Estimates for ideal, clean interfaces

cubic NiAl (110)/triclinic Nb2Se9 (001) interface by surrogate r2SCAN+rVV10 (remark: this method failed a lab check: work of separation) => work of separation 1.2 J m-2
bixbyite-structured In2O3 (110)/Tl (0001) interface by surrogate r2SCAN+rVV10 (remark: this method failed a lab check: a work of adhesion's change between two substrates) => work of separation 1.01 J m-2
tetragonal HfH2 (101)/trigonal Sc2C (01-11) interface by surrogate r2SCAN+rVV10 => work of separation 1.95 J m-2
CsCl-type TiRe (111)/orthorhombic LaAsTe (001) interface by surrogate r2SCAN+rVV10 (remark: this method failed a lab check: work of separation) => work of separation 2.75 J m-2
monoclinic SrBiO3 (10-1)/body-centered cubic Ag3PO4 (110) interface by surrogate r2SCAN+rVV10 => work of separation 0.99 J m-2
monoclinic Pt3Si (11-1)/orthorhombic SrCaGe (001) interface by surrogate r2SCAN+rVV10 (remark: this method failed a lab check: work of separation) => work of separation 2.4 J m-2
tetragonal InGaAs2 (112) [zincblende (110)]/cubic ZnSe (110) interface by surrogate r2SCAN+rVV10 => work of separation 1.24 J m-2
full-Heusler Co2MnGe (110)/hexagonal ZrB2 (0001) interface by surrogate r2SCAN+rVV10 => work of separation 4.59 J m-2